# Estimates from a network trained on simulations for materials that may not exist

crystal; space group; system; theory; result
Ca10Si3Ge2; P2_1/c; (010) face; ML-DFT (r2SCAN); ionization potential 2.6 eV
CaHfN2; P4_32_12; -; ML-DFT (r2SCAN); conduction-band effective mass 0.5 mₑ